Estimated by a model fitted to DFT

| formula | space group | system | theory | remark | result |
|---|---|---|---|---|---|
| HfZrO4 | Pc | B on Hf's site next to P on Hf's site, an ordered alloy | surrogate DFT-HSE06 | shallow levels aren't counted | (0/2-) transition level above the valence band 4.36 eV |
| zincblende InP | F-43m, no. 216 | complex of a Ta atom occupying an In lattice site and a Mg atom occupying an In lattice site | ML-estimated DFT-HSE06 | - | E_b (E_F at the CBM, energy cost of separating the pair) 0.16 eV |